amorphous B37Ti33Nb30 alloy (2.078 g/cc) was studied in ML-r²SCAN+rVV10 (remark: a learned potential made the glass), where its formation energy equals -0.3 eV/atom.
amorphous WO3/K2O-doped BaO (8.2 mol% WO3 and 2 mol% K2O) was studied in ML-r²SCAN+rVV10 (remark: a learned potential made the glass), where its formation energy equals -2.8 eV/atom.
a-N41B38C21 (3.137 g/cc) was studied in ML-r²SCAN+rVV10 (remark: a learned potential made the glass), where its formation energy equals -0.5 eV/atom.
Within ML-r²SCAN+rVV10, amorphous Si63Al37 oxynitride with 23% N (remark: a learned potential made the glass) is found to have a formation energy of -2.5 eV/atom.
Within ML-r²SCAN+rVV10, amorphous Mg42Nb40Hf18 oxide (remark: a learned potential made the glass) is found to have a formation energy of -3.1 eV/atom.
Within ML-r²SCAN+rVV10, a-WO3-ZnO-GeO2 (35 mol% ZnO and 30 mol% GeO2, balance WO3) (remark: a learned potential made the glass) is found to have a formation energy of -1.9 eV/atom.
a-In74N13H13 (2.244 g/cc) was studied in ML-r²SCAN+rVV10 (remark: a learned potential made the glass), where its formation energy equals 0.0 eV/atom.
Within ML-r²SCAN+rVV10, amorphous La44Zr32Al24 oxynitride with 28% N (remark: a learned potential made the glass) is found to have a formation energy of -3.0 eV/atom.
Within ML-r²SCAN+rVV10, a-TiO2-Ta2O5-TeO2-SiO2 (31 mol% TeO2, 14.9 mol% Ta2O5 and 12.6 mol% SiO2, balance TiO2) (remark: a learned potential made the glass) is found to have a formation energy of -2.6 eV/atom.
amorphous P2O5-doped HfO2 (11.1 mol% P2O5) was studied in ML-r²SCAN+rVV10 (remark: a learned potential made the glass), where its formation energy equals -3.5 eV/atom.
Within ML-r²SCAN, amorphous Fe77Zr14Ti9 alloy (remark: a learned potential made the glass) is found to have a formation energy of 0.1 eV/atom.
Within ML-r²SCAN+rVV10, amorphous Hf90Sc6La4 oxide (remark: a learned potential made the glass) is found to have a formation energy of -3.7 eV/atom.
glassy Si37.8Ca2.8O21.4N38 was studied in ML-r²SCAN+rVV10 (remark: a learned potential made the glass), where its formation energy equals -1.7 eV/atom.
amorphous Hf62Zr16La13Si9 oxynitride with 45% N was studied in ML-r²SCAN+rVV10 (remark: a learned potential made the glass), where its formation energy equals -2.7 eV/atom.
Within ML-r²SCAN, amorphous Fe73Hf16Co11 (remark: a learned potential made the glass) is found to have a formation energy of 0.0 eV/atom.
amorphous Ca63Si22Sr15 oxide was studied in ML-r²SCAN+rVV10 (remark: a learned potential made the glass), where its formation energy equals -3.2 eV/atom.